# Predictions of a model fitted to DFT for possibly hypothetical materials

When the neutral S vacancy in orthorhombic Be2MgS3 (Cmc2_1, #36) (under sulfur-rich conditions) is calculated with ML-r2SCAN, the E_f is 4.90 eV.